| compound | method | remark | estimated Tauc gap [eV] |
|---|---|---|---|
| melt-quenched amorphous Na<sub>23.8</sub>La<sub>21.3</sub>Y<sub>4.5</sub>O<sub>50.5</sub> | ML-r²SCAN with HSE06's shift | a learned potential made the glass; this method failed a lab check | 4.3 |
| melt-quenched amorphous Si<sub>16.7</sub>P<sub>10.2</sub>K<sub>9.5</sub>O<sub>63.6</sub> | ML-r²SCAN with HSE06's shift | a learned potential made the glass; this method failed a lab check | 6.9 |
| melt-quenched amorphous Al<sub>42.16</sub>Si<sub>0.86</sub>O<sub>41.03</sub>N<sub>15.95</sub> | ML-r²SCAN with HSE06's shift | a learned potential made the glass; this method failed a lab check | 4.6 |
| amorphous Te55Ta45 oxide | ML-r²SCAN with HSE06's shift | a learned potential made the glass; this method failed a lab check | 3.9 |
| melt-quenched amorphous arsenic-tellurium-sulfur (22 at.% As, 61 at.% Te and 17 at.% S) | ML-r²SCAN with HSE06's shift | a learned potential made the glass; this method failed a lab check | 0.7 |
| melt-quenched amorphous Si<sub>23.2</sub>Ge<sub>7.6</sub>Sr<sub>3.8</sub>O<sub>65.4</sub> | ML-r²SCAN with HSE06's shift | a learned potential made the glass; this method failed a lab check | 5.8 |
| amorphous Al48B46Zr6 oxide | ML-r²SCAN with HSE06's shift | a learned potential made the glass; this method failed a lab check | 5.9 |
| melt-quenched amorphous germanium-arsenic-tellurium (11 at.% Ge, 28 at.% As and 61 at.% Te) | ML-r²SCAN with HSE06's shift | a learned potential made the glass; this method failed a lab check | 0.7 |
| melt-quenched amorphous Zr<sub>16.3</sub>Y<sub>13.1</sub>Si<sub>6</sub>O<sub>64.5</sub> | ML-r²SCAN with HSE06's shift | a learned potential made the glass; this method failed a lab check | 5.4 |
| amorphous La51Sr43Y6 oxide | ML-r²SCAN with HSE06's shift | a learned potential made the glass; this method failed a lab check | 4.4 |
| melt-quenched amorphous Si<sub>14.4</sub>Y<sub>10.6</sub>Ta<sub>5.1</sub>Hf<sub>4.1</sub>O<sub>65.8</sub> | ML-r²SCAN with HSE06's shift | a learned potential made the glass; this method failed a lab check | 5.4 |
| melt-quenched amorphous Si<sub>17.4</sub>Ba<sub>11.2</sub>Al<sub>10.1</sub>O<sub>61.2</sub> | ML-r²SCAN with HSE06's shift | a learned potential made the glass; this method failed a lab check | 6.1 |